Calculated results with some random noise added

{"formula": "gallium antimonide", "sg": "F-43m, No. 216", "case": "diffusion of Ga-site Sn via Ga vacancies, zinc-blende, -2 charge state", "xc": "approximate DFT (r2SCAN)", "migration barrier for 3D diffusion [eV]": 1.76}
{"formula": "ZrN", "sg": "Fm-3m", "case": "O migration by the vacancy mechanism, rock-salt, on N's site, paired with a vacancy of N", "xc": "approximate DFT (r2SCAN)", "migration barrier for 3D diffusion [eV]": 3.51}
{"formula": "titanium nitride", "sg": "Fm-3m, No. 225", "case": "diffusion of Ti-site vanadium via Ti vacancies, rock-salt", "xc": "approximate DFT (r2SCAN)", "migration barrier for 3D diffusion [eV]": 3.97}
{"formula": "IGZO", "sg": "P2/m, No. 10", "case": "Au interstitial migration, ordered crystalline, +1 charge state", "xc": "approximate DFT (r2SCAN)", "remark": "r2SCAN's barrier changed by +0.31 eV from the smaller supercell to the larger, so it may not be converged in the cell's size", "migration barrier along [0 1 0] [eV]": 1.09}